Estimated by a model fitted to DFT

Crystal & Symmetry & System & Theory & Remark & Result \\
\hline
2H-tungsten diselenide & - & Al–vacancy defect pair (AlW–VW) & surrogate HSE06 & shallow levels aren't counted & trap level E$_{t}$ − E$_{v}$ (2-/3-) 0.9 eV \\
zinc-blende GaAs & F-43m & P on As's site next to Ta on Ga's site & ML-predicted HSE06 & shallow levels aren't counted & trap level E$_{t}$ − E$_{v}$ (+/0) 0.84 eV \\
monoclinic zirconia & - & Te–vacancy defect pair (TeO–VO) & estimated HSE06 & - & pair binding energy (neutral defects, energy released on pairing) 0.89 eV \\
monoclinic gallium oxide & - & Cl–La defect pair (ClO–LaGa) & ML-predicted HSE06 & shallow levels aren't counted & trap level E$_{t}$ − E$_{v}$ (2+/+) 0.34 eV \\
rutile SnO2 & P42/mnm & Sb on Sn's site next to Si on O's site & ML-HSE06 & - & pair binding energy (Fermi level in the middle of the gap, energy released on pairing) -0.5 eV \\
zinc blende boron nitride & - & As–O defect pair (As$_\text{N}$–O$_\text{i}$) & surrogate HSE06 & shallow levels aren't counted & trap level E$_{t}$ − E$_{v}$ (0/2-) 4.31 eV \\
hafnon (hafnium silicate) & - & Se–Si defect pair (SeO–SiHf) & ML-estimated HSE06 & shallow levels aren't counted & trap level E$_{t}$ − E$_{v}$ (4+/2+) 0.73 eV \\
monoclinic hafnium oxide & - & Lu–Mn defect pair (Lu$_\text{Hf}$–Mn$_\text{i}$) & ML-HSE06 & - & pair binding energy (Lu$_\text{Hf}^{-}$ + Mn$_\text{i}^{-}$ → (Lu$_\text{Hf}$–Mn$_\text{i}$)$^{2-}$, energy released on pairing) -0.04 eV \\
α-Al2O3 & R-3c & Ge on Al's site next to interstitial N & ML-predicted HSE06 & - & pair binding energy (Ge$_\text{Al}^{+}$ + N$_\text{i}^{+}$ → (Ge$_\text{Al}$–N$_\text{i}$)$^{2+}$, energy released on pairing) -0.27 eV \\
cuprite cuprous oxide & - & Si–Mn defect pair (Si$_\text{O}$–Mn$_\text{i}$) & ML-predicted HSE06 & - & pair binding energy (neutral defects, energy released on pairing) 0.47 eV \\
monoclinic ordered Hf$_{0.5}$Zr$_{0.5}$O$_{2}$ & Pc, #7 & N–N defect pair (N$_\text{O}$–N$_\text{i}$), modeled as an ordered alloy & ML-HSE06 & shallow levels aren't counted & trap level E$_{t}$ − E$_{v}$ (2+/+) 2.12 eV \\
GaN (gallium nitride) & - & Be–Ga defect pair (Be$_\text{Ga}$–Ga$_\text{i}$) & ML-estimated HSE06 & - & pair binding energy (Fermi level in the middle of the gap, energy released on pairing) 4.18 eV \\
cubic Sc2O3 & Ia-3 & Si on O's site next to interstitial Cr & ML-HSE06 & - & pair binding energy (Si$_\text{O}^{-}$ + Cr$_\text{i}^{+}$ → (Si$_\text{O}$–Cr$_\text{i}$)$^{0}$, energy released on pairing) 1.98 eV \\
Si (silicon) & - & H–Mn defect pair (H$_\text{i}$–Mn$_\text{i}$) & ML-predicted HSE06 & - & pair binding energy (neutral defects, energy released on pairing) 2.22 eV \\
4H-silicon carbide & P6$_{3}$mc, #186 & Ga–Ti defect pair (GaC–TiSi) & surrogate HSE06 & - & pair binding energy (Ga$_\text{C}^{+}$ + Ti$_\text{Si}^{0}$ → (Ga$_\text{C}$–Ti$_\text{Si}$)$^{+}$, energy released on pairing) 0.74 eV \\
AlN (aluminum nitride) & - & Ga–Li defect pair (GaN–LiAl) & ML-predicted HSE06 & - & pair binding energy (Ga$_\text{N}^{4+}$ + Li$_\text{Al}^{0}$ → (Ga$_\text{N}$–Li$_\text{Al}$)$^{4+}$, energy released on pairing) 5.56 eV \\